Output of a DFT surrogate for known or invented materials (not calculations)

ML-r²SCAN+rVV10 run on AgSi2As4 (R3, no. 146) finished: formation energy from the elements = 0.02 eV per atom
ML-r²SCAN+rVV10 with HSE06 band edges run on ZrGeTe4(010) (Cmc2_1) contacted by TaNi2(110) (I4/mmm) (remark: this method failed a lab check) finished: electron barrier height = 0.30 eV
ML-r²SCAN+rVV10 with HSE06 band edges run on P4/nmm AgLaOS(102) on P-4m2 InGaAs2(100) [zincblende (110)] finished: valence band discontinuity ΔEv (positive if higher in AgLaOS) = -0.99 eV
an ML model of a dielectric-dependent hybrid with spin–orbit coupling run on β-Ga2O3/β-Al0.25In0.5Ga1.25O3 heterojunction, pseudomorphic on β-Al0.5Ga1.5O3(001) (remark: this method failed a lab check) finished: valence band discontinuity ΔEv (positive if higher in β-Ga2O3) = -0.25 eV
ML-r²SCAN+rVV10 run on TlSeO2F (Pnma) finished: modulus of rigidity = 10.5 GPa
ML-r2SCAN run on Nd5NS4 (P2_1/m, no. 11), (10-3) slab finished: work function φ = 2.16 eV
an ML model of the study of adsorption in HSE06+D4 (starting from r²SCAN's structures) run on V3Te (Pm-3n, no. 223), (110) slab finished: HSE06-D4 Ead of H = -1.23 eV
ML-HSE06 with spin–orbit coupling run on ZnO/AlGaN (Al content 75%) heterojunction, pseudomorphic on In0.125Ga0.875N(10−10) (remark: this method failed a lab check) finished: conduction band discontinuity ΔEc (positive if higher in Al0.75Ga0.25N) = 1.09 eV
an ML model of the study of adsorption in HSE06+D4 (starting from r²SCAN's structures) run on LaAlTeO6 (P-6c2, no. 188), (10-11) slab finished: HSE06-D4 Ead of H = -1.16 eV
ML-r²SCAN+rVV10 run on Lu2Ti2O7(100) (Fd-3m) covered by CrSb(10-10) (P6_3/mmc) (remark: this method failed a lab check) finished: work of separation (WoS) = 0.84 J/m^2
ML-HSEsol run on AgCaI3Cl2 (Ima2, no. 46) (remark: without LO-TO splitting) finished: top zone-centre optical mode = 258 cm^-1
ML-HSE06 run on LaO2 (C2/m), (31-1) surface, from the bulk band edges finished: ionization potential = 5.86 eV